Machine-learning estimates, not calculations

1. P4/nmm NdOCl(001) covered by Fm-3m LiCl(100): ML-r2SCAN+rVV10 work of separation 0.21 J/m²
2. I41/amd Mo2N(101) on Fm-3m Ca(111): ML-r2SCAN+rVV10 work of separation 2.45 J/m²
3. Im-3m Mo(100) on P42/nmc HfO2(101): ML-r2SCAN+rVV10 (remark: this method failed a lab check: work of separation) work of separation 2.32 J/m²
4. P6/mmm AlB2(0001) on P-62m SrP(10-10): ML-r2SCAN+rVV10 (remark: this method failed a lab check: work of separation) work of separation 1.67 J/m²
5. film of W(110) on LiTaO3(11−20): ML-r2SCAN+rVV10 (remark: this method failed a lab check: a work of adhesion's change between two substrates) work of separation 2.14 J/m²
6. Fm-3m HfN(100) on Fm-3m Rb2S(110): ML-r2SCAN+rVV10 (remark: this method failed a lab check: work of separation) work of separation 0.6 J/m²
7. P4/mmm NbIr(110) covered by Pm-3m NbIr3(110): ML-r2SCAN+rVV10 work of separation 5.85 J/m²
8. I4/mmm Pa(110) on P-3m1 CaZn2As2(0001): ML-r2SCAN+rVV10 (remark: this method failed a lab check: work of separation) work of separation 2.3 J/m²
9. Fm-3m HfB12(100) covered by Im-3m Na(110): ML-r2SCAN+rVV10 work of separation 1.55 J/m²
10. P-3m1 ZrTe2(0001) on P63mc CdS(10-10): ML-r2SCAN+rVV10 (remark: this method failed a lab check: work of separation) work of separation 0.33 J/m²
11. Pna21 CdP2(010) covered by Pnma Ca2Sn(100): ML-r2SCAN+rVV10 work of separation 1.53 J/m²
12. film of Ag(001) on Zr-terminated SrZrO3(101): ML-r2SCAN+rVV10 (remark: this method failed a lab check: a work of adhesion's change between two substrates) work of separation 1.05 J/m²
13. R-3m Y2C(10-14) on P63/mcm Mn5Ge3(10-10): ML-r2SCAN+rVV10 work of separation 2.2 J/m²
14. Pm-3m SrHg(111) covered by Fd-3m PrPt2(111): ML-r2SCAN+rVV10 work of separation 2.64 J/m²
15. R-3m Bi2Te3(0001) on Fm-3m SrSe(100): ML-r2SCAN+rVV10 work of separation 0.3 J/m²
16. P6/mmm TaB2(0001) covered by Pnma IrGe(101): ML-r2SCAN+rVV10 work of separation 4.72 J/m²
17. Fd-3m TiW(110) [bcc (110)] on Pnma Ca3SiO(100): ML-r2SCAN+rVV10 (remark: this method failed a lab check: work of separation) work of separation 1.46 J/m²
18. P42/mnm IrO2(110) covered by P-6m2 MoC(10-10): ML-r2SCAN+rVV10 work of separation 2.7 J/m²
19. C2/m Ni3Sn4(20-1) covered by Pm-3n Nb3Sn(100): ML-r2SCAN+rVV10 work of separation 3.19 J/m²
20. R-3m PtCoO2(0001) covered by P21/c MoO2(010): ML-r2SCAN+rVV10 work of separation 3.69 J/m²
21. film of Pt(001) on C-terminated Ti3AlC(001): ML-r2SCAN+rVV10 (remark: this method has passed no lab check, and failed one on pairs that react) work of separation 4.78 J/m²
22. Fm-3m Ag(100) on I-42d AgAlTe2(110): ML-r2SCAN+rVV10 (remark: this method failed a lab check: work of separation) work of separation 0.93 J/m²
23. Pm-3m VRh3(110) on C2/m HgCdO2(100): ML-r2SCAN+rVV10 (remark: this method failed a lab check: work of separation) work of separation 2.72 J/m²
24. R-3m GaGeTe(0001) covered by P63/mmc Ti(0001): ML-r2SCAN+rVV10 (remark: this method failed a lab check: work of separation) work of separation 1.71 J/m²
25. R-3c LaAlO3(10-14) covered by P-4m2 HgCdTe2(100) [zincblende (110)]: ML-r2SCAN+rVV10 work of separation 0.57 J/m²
26. Pnma ThSe2(101) covered by P63/mmc Be(0001): ML-r2SCAN+rVV10 (remark: this method failed a lab check: work of separation) work of separation 0.67 J/m²
27. P63/mmc Pm(0001) covered by I4/mmm ZrH2(101): ML-r2SCAN+rVV10 work of separation 1.96 J/m²
28. film of Pb(001) on BeAl2O4(100): ML-r2SCAN+rVV10 (remark: this method failed a lab check: a work of adhesion's change between two substrates) work of separation 0.92 J/m²
29. I222 Ag2BaSnSe4(010) covered by P63/mmc YSF(0001): ML-r2SCAN+rVV10 work of separation 0.52 J/m²
30. film of Ag(001) on KMgF3(110): ML-r2SCAN+rVV10 (remark: this method failed a lab check: a work of adhesion's change between two substrates) work of separation 0.46 J/m²
31. P63/mmc Re(0001) on P-6m2 WC(10-10): ML-r2SCAN+rVV10 work of separation 5.66 J/m²
32. Fd-3m TiW(100) [bcc (100)] covered by Im-3m W(110): ML-r2SCAN+rVV10 work of separation 4.99 J/m²